Learned estimates of DFT results (not first-principles results).

Formula & Symmetry & Method & Spin-orbit-induced spin splitting in the conduction band [meV] \\
\hline
ScAgTeSe & Cmm2 & ML-r²SCAN + SOC & 0.2 \\
Tl2CI2 & P-3m1 & ML-r²SCAN + SOC & 0.0 \\
Na2Sr6Mg9Fe2O19 & P-1 & ML-r²SCAN + SOC & 0.0 \\
Na2CdGeTe2Se2 & P-1 & ML-r²SCAN + SOC & 0.9 \\
CaVTaO6 & C2/m & ML-r²SCAN + SOC & 0.0 \\
Mg4BAsSe4 & Cm & ML-r²SCAN + SOC & 0.0 \\
HfRhZnAl & F-43m & ML-r²SCAN + SOC & 0.0 \\
TlCrSe2 & I4/mcm & ML-r²SCAN + SOC & 0.0 \\
(N2H6)(HPO3F)2 & C2/c & ML-r²SCAN + SOC & 0.0 \\
Ba2ScVO6 & Fm-3m & ML-r²SCAN + SOC & 0.0 \\
CsAgZrSe2O & Cmcm & ML-r²SCAN + SOC & 0.0 \\
K2TiBr5Cl & I4mm & ML-r²SCAN + SOC & 0.0 \\